Surrogate-model predictions

Q: What does surrogate hybrid DFT (HSE06) give for H in an interstitial position adjacent to F in an interstitial position in ZnSe (zinc selenide)?
A: The association energy (isolated defects minus complex) for (F(i)–H(i))²⁻ formed from F(i)⁻ + H(i)⁻ is -0.26 eV.

Task: estimate the ML-hybrid DFT (HSE06) result for Zr-site Y adjacent to an O antisite on the Zr site in m-ZrO2 (remark: shallow levels aren't counted).
Answer: transition level (4−/5−) above Ev 4.5 eV

Task: estimate the ML-estimated hybrid DFT (HSE06) result for a Ga interstitial adjacent to N-site F in GaN (gallium nitride).
Answer: association energy (isolated defects minus complex) for Fermi level in the middle of the gap -0.5 eV

Task: estimate the ML-predicted hybrid DFT (HSE06) result for Be in an interstitial position adjacent to S-site As in zinc-blende ZnS.
Answer: association energy (isolated defects minus complex) for (As(S)–Be(i))⁺ formed from As(S)⁻ + Be(i)²⁺ 1.53 eV

Q: What does estimated hybrid DFT (HSE06) give for vanadium in an interstitial position adjacent to Fe in an interstitial position in ceria (CeO2)?
A: The association energy (isolated defects minus complex) for (Fe(i)–vanadium(i))⁺ formed from Fe(i)⁺ + vanadium(i)⁰ is 0.76 eV.

Q: What does surrogate hybrid DFT (HSE06) give for vanadium in an interstitial position adjacent to Sn-site Na in α-SnO?
A: The association energy (isolated defects minus complex) for Fermi level in the middle of the gap is 1.16 eV.

Task: estimate the ML-hybrid DFT (HSE06) result for Si on C's site next to Zn on C's site in C (space group Fd-3m) (remark: shallow levels aren't counted).
Answer: donor level (+/0) below Ec 5.19 eV

Q: What does ML-predicted hybrid DFT (HSE06) give for Fe on Y's site next to Si on Y's site in cubic Y2O3 (space group Ia-3)?
A: The association energy (isolated defects minus complex) for neutral defects is 2.55 eV.